Neural-network predictions (not first-principles results)

## PtGe₂ in contact with InAlAs₂(110)
ML-DFT (r2SCAN) results
specific interface energy γ_i: 0.62 J/m2

## BaGe6 on InGaP2(001)
ML-DFT (r2SCAN) results
specific interface energy γ_i: -0.38 J/m2

## Ta3B4 on 6H-SiC(0001)
ML-DFT (r2SCAN) results
specific interface energy γ_i: 2.17 J/m2

## Zr₅Ge₃ in contact with Si(001)
ML-DFT (r2SCAN) results
specific interface energy γ_i: 0.55 J/m2